Neural-network predictions for materials that may not exist (not calculations):

formula & space group & functional & ρλ product along the best axis [×10⁻¹⁶ Ω m²] \\
\hline
tetragonal LaMgIn$_6$ & P4/mmm & ML-DFT-r2SCAN & 12.6 \\
tetragonal CrCo$_2$GaC & P4/mmm & ML-DFT-r2SCAN & 12.0 \\
rhombohedral Hf$_4$MnIr$_2$ & R$\bar{3}$m & ML-DFT-r2SCAN & 13.4 \\
rhombohedral La$_6$ZrO$_{12}$ & R$\bar{3}$ & ML-DFT-r2SCAN & 73 \\